Machine-learning estimates, not calculations

* CsCl-type TbZn (110)/tetragonal Hf$_2$Si (211): estimated r2SCAN+rVV10 work of interfacial separation 2.72 J/m2
* cubic ScAl$_3$ (110)/L21 Co$_2$MnSn (110): estimated r2SCAN+rVV10 work of interfacial separation 3.3 J/m2
* TaN (10$\bar{1}$0) [P$\bar{6}$2m]/rhombohedral AlF$_3$ (01$\bar{1}$2): estimated r2SCAN+rVV10 (remark: this method failed a lab check: work of separation) work of interfacial separation 1.43 J/m2
* B1 KI (110)/monoclinic BaBiO$_3$ (111): estimated r2SCAN+rVV10 work of interfacial separation 0.39 J/m2
* tetragonal PdS (001)/cubic BaSnO$_3$ (100): estimated r2SCAN+rVV10 work of interfacial separation 1.24 J/m2
* P6/mmm YSi2(10-10) on Pnma ZrPtGe(001): estimated r2SCAN+rVV10 work of interfacial separation 3.03 J/m2
* P6222 TaGe2(0001) on Fm-3m Co2MnSn(100): estimated r2SCAN+rVV10 work of interfacial separation 3.92 J/m2
* tetragonal WSi$_2$ (101)/α-Mg$_3$Sb$_2$ (10$\bar{1}$1): estimated r2SCAN+rVV10 (remark: this method failed a lab check: work of separation) work of interfacial separation 1.15 J/m2
* cubic TiN (100)/rhombohedral Ti$_5$Al$_2$C$_3$ (0001): estimated r2SCAN+rVV10 work of interfacial separation 2.99 J/m2
* P-3m1 PtTe2(0001) on P63/mmc Ti3AlC2(0001): estimated r2SCAN+rVV10 work of interfacial separation 2.54 J/m2
* rhombohedral RbYS$_2$ (0001)/trigonal CaCd$_2$Sb$_2$ (0001): estimated r2SCAN+rVV10 work of interfacial separation 0.24 J/m2
* Pm-3m ZrRu(100) on Pm-3m YbHg(100): estimated r2SCAN+rVV10 work of interfacial separation 3.14 J/m2
* B-terminated ScB$_2$ (0001) (aluminium diboride structure) with a Zn (0001) overlayer: estimated r2SCAN+rVV10 (remark: this method has passed no lab check, and failed one on pairs that react) work of separation (WoS) 2.42 J/m2
* Fm-3m LaH2(111) on Cmcm Fe3Al2Si4(010): estimated r2SCAN+rVV10 work of interfacial separation 2.12 J/m2
* cubic BaMoO$_3$ (111)/cubic Laves phase NdPt$_2$ (111): estimated r2SCAN+rVV10 work of interfacial separation 4.08 J/m2
* fcc Co (111)/hexagonal YB$_2$ (10$\bar{1}$1): estimated r2SCAN+rVV10 work of interfacial separation 3.1 J/m2
* R-3 BaSnF6(01-12) on Fm-3m SrTe(100): estimated r2SCAN+rVV10 work of interfacial separation 0.6 J/m2
* P42/mnm SnO2(101) on P2/c LuTaO4(11-1): estimated r2SCAN+rVV10 work of interfacial separation 1.46 J/m2
* cubic Co$_2$MnSi (111)/cubic LuPd (100): estimated r2SCAN+rVV10 work of interfacial separation 4.01 J/m2
* Pmc21 AlGaN2(100) [wurtzite (11-20)] on P2/c ScTaO4(110): estimated r2SCAN+rVV10 work of interfacial separation 1.49 J/m2
* β′-TaRu (101)/trigonal Ta$_2$C (0001): estimated r2SCAN+rVV10 work of interfacial separation 5.15 J/m2
* MAX-phase Zr$_2$InN (0001)/hexagonal WS$_2$ (0001): estimated r2SCAN+rVV10 (remark: this method failed a lab check: work of separation) work of interfacial separation 2.33 J/m2
* hexagonal Ti$_2$GaC (0001)/orthorhombic ScSi (001): estimated r2SCAN+rVV10 work of interfacial separation 3.24 J/m2
* tetragonal TiSb$_2$ (112)/orthorhombic CoGe$_2$ (110): estimated r2SCAN+rVV10 work of interfacial separation 2.14 J/m2